Output of a DFT surrogate for possibly hypothetical materials (not calculations).

Compound  Space group  Theory  Electron effective mass m* [m_0]
CuInF6  #14  ML-r²SCAN  13
Eu2TiS4  Pnma  ML-r²SCAN  1.8
Na3SbO3S  #161  ML-r²SCAN  0.4
KV2NbO8  C2/m  ML-r²SCAN  1.3
Rb2Y2AsO7  #14  ML-r²SCAN  6
MnV2O6  #46  ML-r2SCAN+rVV10, without spin-orbit coupling, over all directions  4
RbBCdTe3  #63  ML-r2SCAN+rVV10  0.6
FrLiTe  #129  ML-r2SCAN+rVV10  0.25
TlIn9Ag2Se9S6  #2  ML-r2SCAN+rVV10  0.3
ZnNi2O4  #88  ML-r2SCAN+U  1.3
AsF5  #15  ML-r2SCAN+rVV10  0.9
Na5TiCl8  #65  ML-r2SCAN+U  18
LiMg24Ni8O34  #173  ML-r²SCAN  9
B24H42As2F2Cu  #2  ML-r2SCAN+rVV10  8
Li9Zn3B4SbO16  C2  ML-r²SCAN  0.6
CdZn3S4  #121  ML-r²SCAN  0.19